| Crystal | Functional | Remark | Energy of formation ΔE_f [eV/atom] |
|---|---|---|---|
| glassy silicon barium magnesium oxynitride (Si0.66Ba0.22Mg0.12O0.526N0.756) | ML-r2SCAN+rVV10 | a learned potential made the glass | -1.93 |
| amorphous Ga44In33Si23 oxide | ML-r2SCAN+rVV10 | a learned potential made the glass | -2.17 |
| melt-quenched amorphous Cu0.69Zr0.22B0.09 | ML-r2SCAN meta-GGA | a learned potential made the glass | -0.07 |
| glassy GeTiOx (Ge:Ti = 55:45) | ML-r2SCAN+rVV10 | a learned potential made the glass | -2.40 |
| amorphous Ge14Si86 | ML-r2SCAN+rVV10 | a learned potential made the glass | 0.20 |
| glassy Ge0.66Ta0.28K0.06Ox | ML-r2SCAN+rVV10 | a learned potential made the glass | -2.16 |
| glassy strontium aluminum hafnium zirconium oxynitride (Sr0.41Al0.27Hf0.23Zr0.09O1.022N0.288) | ML-r2SCAN+rVV10 | a learned potential made the glass | -2.93 |
| glassy Al0.88Ta0.12Ox | ML-r2SCAN+rVV10 | a learned potential made the glass | -3.19 |
| glassy S0.81As0.1Te0.09 | ML-r2SCAN+rVV10 | a learned potential made the glass | 0.08 |
| glassy tin indium gallium oxide (In/(Sn+In+Ga) = 0.35, Ga/(Sn+In+Ga) = 0.14) | ML-r2SCAN+rVV10 | a learned potential made the glass | -1.79 |
| glassy Sb0.59S0.23Ge0.18 | ML-r2SCAN+rVV10 | a learned potential made the glass | 0.02 |
| glassy Mo0.48N0.31P0.21 | ML-r2SCAN meta-GGA | a learned potential made the glass | -0.27 |